Values estimated by a neural network for real and hypothetical materials (not first-principles results):

When BaNiTeSe6 (P312) is calculated with ML-r2SCAN+U, the hole eff. mass is 1.82 m0.
We ran ML-r2SCAN+rVV10 on Sc3Tl4In2Br15 (Cc) and found that its hole eff. mass is 3.7 m0.
When Si2As2Rh2Se5 (P6122) is calculated with ML-r2SCAN+rVV10, the hole eff. mass is 0.88 m0.
We ran ML-r2SCAN+rVV10 on Rb3Ba2Cl7 (I4/mmm) and found that its hole eff. mass is 5.3 m0.
We ran ML-r2SCAN+rVV10 on VOF3 (Pnma) and found that its hole eff. mass is 10.0 m0.
When Ge4H4Se3S9 (Pna21) is calculated with ML-r2SCAN+rVV10, the hole eff. mass is 3.6 m0.
When SrAc2S4 (I-4m2) is calculated with ML-r2SCAN+rVV10, without spin-orbit coupling, averaged at 300 K, over all directions, the avg. m_h* is 1.16 m0.
When Pu3Mg6Al4H4N8O4 (P-1) is calculated with ML-r2SCAN+rVV10, the hole eff. mass is 8.2 m0.
When CsV2O5 (C2/m) is calculated with ML-r2SCAN+U, the hole eff. mass is 7.1 m0.
When Mg2SiS8O28 (P21/c) is calculated with ML-r2SCAN meta-GGA, the hole eff. mass is 17.8 m0.
We ran ML-r2SCAN meta-GGA on Ra2CdAg18F24 (R-3) and found that its hole eff. mass is 9.0 m0.
When IrTe6Cl3 (R-3c) is calculated with ML-r2SCAN+rVV10, the hole eff. mass is 0.91 m0.
We ran ML-r2SCAN+rVV10 on C10H14CuO4 (P21/c) and found that its hole eff. mass is 14.7 m0.
When KCO2 (P3121) is calculated with ML-r2SCAN meta-GGA, the hole eff. mass is 8.5 m0.
We ran ML-r2SCAN, averaged at 300 K, over all directions on Mg4CdS5 (R3m) and found that its avg. m_h* is 1.50 m0.
We ran ML-r2SCAN meta-GGA on BaZnAgIO8 (F222) and found that its hole eff. mass is 6.8 m0.
When Cs2Na3Cl5 (C2/m) is calculated with ML-r2SCAN+rVV10, the hole eff. mass is 3.8 m0.
We ran ML-r2SCAN meta-GGA on KLiPdCl6 (P312) and found that its hole eff. mass is 8.3 m0.
When Mg3AlZn6Ga2N9 (Cm) is calculated with ML-r2SCAN meta-GGA, the hole eff. mass is 1.30 m0.
We ran ML-r2SCAN+U on Dy3Nb2B3O14 (Cm) and found that its hole eff. mass is 4.6 m0.
When CsCuNpS3 (Cmcm) is calculated with ML-r2SCAN+rVV10, the hole eff. mass is 2.91 m0.
When Li2FeSnSe4 (P1) is calculated with ML-r2SCAN+rVV10, the hole eff. mass is 8.7 m0.
We ran ML-r2SCAN meta-GGA on stannite Cu2CoGeS4 and found that its hole eff. mass is 1.15 m0.
We ran ML-r2SCAN+rVV10 on Fr2Li5Si3S12Cl2 (C2/m) and found that its hole eff. mass is 4.1 m0.
We ran ML-r2SCAN+rVV10 on C7H8Cl3N (P21/c) and found that its hole eff. mass is 6.9 m0.
When HgAlClO6 (P-31c) is calculated with ML-r2SCAN meta-GGA, the hole eff. mass is 1.87 m0.
We ran ML-r2SCAN+rVV10 on Rb8Bi2Te (Immm) and found that its hole eff. mass is 2.21 m0.
When Cu3Te4Pb3O15 (P-1) is calculated with ML-r2SCAN+rVV10, the hole eff. mass is 11.3 m0.
When NaFe3Br9Cl2 (P4/m) is calculated with ML-r2SCAN+U+rVV10, the hole eff. mass is 4.5 m0.
When Li2BiSbS4 (R-3m) is calculated with ML-r2SCAN+rVV10, the hole eff. mass is 0.67 m0.
When CsAg (Fm-3m) is calculated with ML-r2SCAN meta-GGA, the hole eff. mass is 0.72 m0.
We ran ML-r2SCAN+rVV10 on Mg3V2O5(OH)4 (P63cm) and found that its hole eff. mass is 10.3 m0.